Calculated results with some random noise added

* diamond, S occupying one C site immediately neighbouring Si on the C sublattice: approximate HSE06 reaction energy gain for S_C(+1) + Si_C(0) → S_C–Si_C(+1) -0.37 eV
* wurtzite ZnO, Sn replacing a Zn atom beside Cl in place of one O atom: approximate HSE06 neutral binding energy -0.45 eV
* monoclinic HfO2, interstitial N and an interstitial H atom on neighbouring sites: approximate HSE06 (remark: H_i–N_i can rearrange into a lower defect; N_i can rearrange into a lower defect) binding energy (positive if they attract) (between neutral defects) 3.73 eV
* anatase TiO2, N_O substitution paired with Y at a Ti site: approximate HSE06 binding energy (attraction positive) for N_O(+2) + Y_Ti(-1) → N_O–Y_Ti(+1) 0.56 eV